Estimates for ideal, clean interfaces

estimated r²SCAN+rVV10 predicts that nickel(001) on a lanthanum phosphate (010) (monazite structure) substrate (remark: this method failed a lab check: a work of adhesion's change between two substrates) has a reversible work per unit area to separate the interface into two free surfaces of 0.81 J/m2.
estimated r²SCAN+rVV10 gives F-43m AlP(111)A on P-3m1 SnSe2(0001) a work per unit area to separate the interface into two free surfaces of 0.66 J/m2.
estimated r²SCAN+rVV10 predicts that Pm-3m NdHg(110) on P4/mmm CoPt(100) has a work per unit area to separate the interface into two free surfaces of 3.6 J/m2.
estimated r²SCAN+rVV10 predicts that the trigonal calcium magnesium nitride (10-11)/tetragonal cadmium silicon arsenide (110) interface has a work per unit area to separate the interface into two free surfaces of 0.69 J/m2.
estimated r²SCAN+rVV10 gives the cubic dysprosium dihydride (111)/cubic scandium monosulfide (100) interface a work per unit area to separate the interface into two free surfaces of 0.96 J/m2.
estimated r²SCAN+rVV10 gives the cubic Nb$_3$Au(100)/tetragonal indium(001) interface a work per unit area to separate the interface into two free surfaces of 2.7 J/m2.
estimated r²SCAN+rVV10 predicts that the cubic calcium(111)/orthorhombic yttrium monosilicide (111) interface has a work per unit area to separate the interface into two free surfaces of 1.45 J/m2.
estimated r²SCAN+rVV10 gives Pb(001) on C(110) (diamond structure) (remark: this method failed its lab check) a reversible work per unit area to separate the interface into two free surfaces of 1.84 J/m2.